Surrogate-model predictions (not first-principles results).

With ML-HSE06 + SOC, we obtain for the GaAs–GaP0.8125As0.1875 heterointerface, (001) orientation, at the in-plane lattice constant of Al0.8125Ga0.1875P (remark: this method failed a lab check) a hole barrier from the first layer into the second of 0.57 eV.

With ML-r2SCAN+rVV10 with HSE06 band edges, we obtain for the point defect S_{Sr} in Sr3SnS4 (Pm-3m) (remark: further charges may be stable) a transition level above valence band (0/-1) of 0.29 eV.

With ML-r2SCAN+U+rVV10, we obtain for Cs2NaCrBr6 (P-3m1) a hole mass of 2.54 m_e.

Calculations on Tm3S4 (Cmmm) with ML-r2SCAN meta-GGA yield a shear modulus of 50 GPa.